formula & symmetry & functional & ε″(633 nm) \\
\hline
intermetallic TiMnCa$_2$Ga$_2$ & P4mm & ML-r2SCAN & 17.3 \\
BaCu2RhGa4 & R-3m & ML-r2SCAN & 13.0 \\
intermetallic YAg$_2$Sn$_2$ & I4/mmm & ML-r2SCAN & 17.5 \\
Ca$_4$Mg$_3$ZnRuAu$_{11}$ & R3 & ML-r2SCAN & 17.4 \\
Li$_3$Ca$_2$La$_2$Ga$_2$Ag$_3$Ir$_8$ & C2 & ML-r2SCAN & 20.4 \\
yttrium magnesium rhodium antimonide YMgRh$_4$Sb$_2$ & R$\bar{3}$m & ML-r2SCAN & 16.2 \\
intermetallic Pu$_2$Al$_{18}$Cr$_4$Mo$_5$ & R3m & ML-r2SCAN & 24.8 \\
cobalt ruthenium boride Co$_3$RuB$_5$ & Cm & ML-r2SCAN & 22.3 \\
cubic Pt$_3$Al & - & ML-r2SCAN & 36.4 \\
intermetallic Y$_2$Cu$_3$ & Cmce & ML-r2SCAN & 11.3 \\
LaTeO & I4/mmm & ML-r2SCAN & 0.1 \\
intermetallic MgCuNiAg & Fm$\bar{3}$m & ML-r2SCAN & 14.6 \\
barium rhodium silver germanide BaRhAgGe$_2$ & I$\bar{4}$m2 & ML-r2SCAN & 9.0 \\
SrRu4B4 & P42/n & ML-r2SCAN & 20.3 \\
lanthanum iridium gallium silicide La$_2$Ir$_4$GaSi$_3$ & P$\bar{4}$m2 & ML-r2SCAN & 16.1 \\
ordered Mg$_{2.5}$Zn$_{0.5}$Ni$_4$ & I$\bar{4}$ & ML-r2SCAN & 15.9 \\